Learned estimates of DFT results for possibly hypothetical materials.

* PtY$_3$B$_7$ (space group Cmcm, No. 63): ML-DFT (r2SCAN) mean interband ε2 from 800 to 2500 nm 24.6
* InHfPt$_2$ (space group P4/mmm, No. 123): ML-DFT (r2SCAN) mean interband ε2 from 800 to 2500 nm 29.2
* Ni$_6$Fe$_5$Sb$_5$ (space group P6mm, No. 183): ML-DFT (r2SCAN) mean interband ε2 from 800 to 2500 nm 37.0
* GaIn$_5$Mg$_6$ (space group Cmmm, No. 65): ML-DFT (r2SCAN) mean interband ε2 from 800 to 2500 nm 21.4
* Ru$_{11}$VNb$_3$Ta$_{18}$ (space group Cm, No. 8): ML-DFT (r2SCAN) mean interband ε2 from 800 to 2500 nm 48.0
* GaMg3Rh4 (space group R-3m): ML-DFT (r2SCAN) mean interband ε2 from 800 to 2500 nm 16.7
* La4Cu2Au3 (space group C2/m): ML-DFT (r2SCAN) mean interband ε2 from 800 to 2500 nm 46.7
* Ir$_8$Mo$_3$Ag$_3$Co$_{10}$V$_3$ (space group Cm, No. 8): ML-DFT (r2SCAN) mean interband ε2 from 800 to 2500 nm 59.2
* Cu$_2$Pt (space group Fm$\bar{3}$m, No. 225): ML-DFT (r2SCAN) mean interband ε2 from 800 to 2500 nm 34.9
* Rh$_5$MnP (space group P4/mmm, No. 123): ML-DFT (r2SCAN) mean interband ε2 from 800 to 2500 nm 55.9
* SnCu$_3$Te$_3$ (space group R$\bar{3}$, No. 148): ML-r2SCAN+rVV10 mean interband ε2 from 800 to 2500 nm 18.4
* AlIn$_3$Zn$_4$La$_2$ (space group P$\bar{4}$m2, No. 115): ML-DFT (r2SCAN) mean interband ε2 from 800 to 2500 nm 28.2
* IrMg$_2$Ta$_2$ (space group P4/mbm, No. 127): ML-DFT (r2SCAN) mean interband ε2 from 800 to 2500 nm 27.5
* Ag$_2$Cu$_2$Zn$_2$TaZr (space group P4/mmm, No. 123): ML-DFT (r2SCAN) mean interband ε2 from 800 to 2500 nm 37.5
* YAgAl11 (space group C2/m): ML-DFT (r2SCAN) mean interband ε2 from 800 to 2500 nm 94.4
* SiF$_6$Cu$_5$ (space group Cmmm, No. 65): ML-DFT (r2SCAN) mean interband ε2 from 800 to 2500 nm 2.0
* SrLa6Te8 (space group Fm-3m): ML-r2SCAN+rVV10 mean interband ε2 from 800 to 2500 nm 1.7
* FeV$_3$Pd$_2$ (space group C2/m, No. 12): ML-DFT (r2SCAN) mean interband ε2 from 800 to 2500 nm 54.0
* Ir6Ta5P2 (space group P-62m): ML-DFT (r2SCAN) mean interband ε2 from 800 to 2500 nm 37.4
* MoSb$_2$Se (space group P2$_1$/c, No. 14): ML-DFT (r2SCAN) mean interband ε2 from 800 to 2500 nm 10.3
* Zn$_4$Ag$_5$Cu$_2$ (space group C2/m, No. 12): ML-DFT (r2SCAN) mean interband ε2 from 800 to 2500 nm 30.1
* Ni$_3$Ge$_2$Bi$_2$ (space group C2/m, No. 12): ML-r2SCAN+rVV10 mean interband ε2 from 800 to 2500 nm 42.7
* Mo$_3$V$_2$Ta (space group P4/mmm, No. 123): ML-DFT (r2SCAN) mean interband ε2 from 800 to 2500 nm 34.9
* AuTcBi$_3$O (space group P2$_1$/m, No. 11): ML-DFT (r2SCAN) mean interband ε2 from 800 to 2500 nm 28.5
* GaNb$_4$C$_3$ (space group P6$_3$/mmc, No. 194): ML-DFT (r2SCAN) mean interband ε2 from 800 to 2500 nm 24.8
* Sn$_2$CoMnGe$_2$ (space group I4/mmm, No. 139): ML-DFT (r2SCAN) mean interband ε2 from 800 to 2500 nm 38.2
* Pt$_3$Ga$_4$Zn$_{21}$Y$_3$ (space group P31m, No. 157): ML-DFT (r2SCAN) mean interband ε2 from 800 to 2500 nm 59.9
* BiY$_2$Te (space group R$\bar{3}$m, No. 166): ML-r2SCAN+rVV10 mean interband ε2 from 800 to 2500 nm 1.8
* VTa$_2$ (space group Pnma, No. 62): ML-DFT (r2SCAN) mean interband ε2 from 800 to 2500 nm 54.8
* CaGa2ZnAl2 (space group P-3m1): ML-DFT (r2SCAN) mean interband ε2 from 800 to 2500 nm 43.8
* BaSi$_5$Pd$_4$Pt$_3$ (space group Im$\bar{3}$m, No. 229): ML-DFT (r2SCAN) mean interband ε2 from 800 to 2500 nm 30.0
* Pd$_{22}$Sn$_4$Ga$_7$In$_{28}$Ca$_{14}$ (space group C2, No. 5): ML-DFT (r2SCAN) mean interband ε2 from 800 to 2500 nm 43.4